Surrogate-model predictions

## Pm-3m BaSnO3(100) on R-3m NaHoS2(10-14)
ML-estimated r²SCAN+rVV10 results
work of separation: 1.83 J/m²

## W2C(111) (ζ-Fe2N type) covered by Pb(111)
ML-estimated r²SCAN+rVV10 results
remark: this method has passed no lab check, and failed one on pairs that react
work of separation: 2.03 J/m²

## Nd2O2S(0001) with a GaS(0001) overlayer
ML-estimated r²SCAN+rVV10 results
work of separation: 0.36 J/m²

## Pt3Si(10-1) with an Ag(111) overlayer
ML-estimated r²SCAN+rVV10 results
work of separation: 2.38 J/m²